# Values estimated by a neural network for real and hypothetical materials

ScZn3Rh4 (space group P4/mmm) was studied in ML-r2SCAN, where its bulk over shear modulus equals 2.33.
Ga6Cu4Sb3Os2 (space group C2/m) was studied in ML-r2SCAN, where its bulk over shear modulus equals 2.14.
Within ML-r2SCAN, NaTi₅C₃ (space group Pm, No. 6) is found to have a bulk over shear modulus of 1.79.
HfZrCu2 (space group P1) was studied in ML-r2SCAN, where its bulk over shear modulus equals 3.40.
B₃AgAu₂ (space group Cmmm, No. 65) was studied in ML-r2SCAN, where its bulk over shear modulus equals 2.91.
ZrV5Mo6 (space group Immm) was studied in ML-r2SCAN, where its bulk over shear modulus equals 4.56.
Zr₂Cu₂GeSiP₂ (space group P-4m2, No. 115) was studied in ML-r2SCAN, where its bulk over shear modulus equals 1.55.
Within ML-r2SCAN, YZn₃As₃ (space group P6₃/m, No. 176) is found to have a bulk over shear modulus of 1.96.